# Learned estimates of DFT results for materials that may not exist

With ML-r2SCAN meta-GGA, we obtain for Ba2CuAs2 [C2/m] an interband ε2 (1.5 eV) of 7.7.
Calculations on Ni2PdTe4 [C2/m] with ML-r2SCAN meta-GGA yield an interband ε2 (1.5 eV) of 24.8.
Calculations on Bi3Sn2Ge2 [C2/m] with ML-r2SCAN meta-GGA yield an interband ε2 (1.5 eV) of 45.1.
With ML-r2SCAN meta-GGA, we obtain for HfTi2Ga2Pd2Rh [R3c] an interband ε2 (1.5 eV) of 24.4.
With ML-r2SCAN meta-GGA, we obtain for ZrMgIn2 [P4/mmm] an interband ε2 (1.5 eV) of 17.4.
Calculations on TiPt9Be2 [P4/mmm] with ML-r2SCAN meta-GGA yield an interband ε2 (1.5 eV) of 34.0.
Calculations on Ca2Cu3 [Immm] with ML-r2SCAN meta-GGA yield an interband ε2 (1.5 eV) of 13.0.
Calculations on La3Zn2Ge3 [Cmcm] with ML-r2SCAN meta-GGA yield an interband ε2 (1.5 eV) of 18.7.
Calculations on Ta4MnGaTe8 [P-3m1] with ML-r²SCAN+rVV10 yield an interband ε2 (1.5 eV) of 8.9.
With ML-r2SCAN meta-GGA, we obtain for Ta2CoNi [Amm2] an interband ε2 (1.5 eV) of 33.2.
Calculations on Gd4C2Te [R-3m] with ML-r²SCAN+rVV10 yield an interband ε2 (1.5 eV) of 8.3.
Calculations on ScPd5Cu4 [P4/mmm] with ML-r2SCAN meta-GGA yield an interband ε2 (1.5 eV) of 27.7.
Calculations on Bi2Pt4Ge3Si [P-4m2] with ML-r2SCAN meta-GGA yield an interband ε2 (1.5 eV) of 28.0.
With ML-r2SCAN meta-GGA, we obtain for La2RhIrCr2O2 [P-4m2] an interband ε2 (1.5 eV) of 16.6.
Calculations on YRh3Al2 [P-3m1] with ML-r2SCAN meta-GGA yield an interband ε2 (1.5 eV) of 23.7.
Calculations on Sc10Ge3Sb3 [P-62m] with ML-r2SCAN meta-GGA yield an interband ε2 (1.5 eV) of 17.8.
Calculations on LaPtGeSn2 [P4/nmm] with ML-r2SCAN meta-GGA yield an interband ε2 (1.5 eV) of 27.3.
Calculations on AgAu4Sn [C2/m] with ML-r2SCAN meta-GGA yield an interband ε2 (1.5 eV) of 21.8.
With ML-r2SCAN meta-GGA, we obtain for Zn4Sb2Ge [Fd-3m] an interband ε2 (1.5 eV) of 27.9.
With ML-r2SCAN meta-GGA, we obtain for TiNi2In5 [I4/mmm] an interband ε2 (1.5 eV) of 30.3.
With ML-r2SCAN meta-GGA, we obtain for Y4Ni3Zn [Pmm2] an interband ε2 (1.5 eV) of 23.7.
Calculations on ThFe9Sn2Te2 [P4/mmm] with ML-r2SCAN meta-GGA yield an interband ε2 (1.5 eV) of 26.0.
With ML-r2SCAN meta-GGA, we obtain for Co8NiIr15Pt2Rh4 [P2/m] an interband ε2 (1.5 eV) of 49.2.
Calculations on Zr2NiMn3As4 [P-4m2] with ML-r2SCAN meta-GGA yield an interband ε2 (1.5 eV) of 25.3.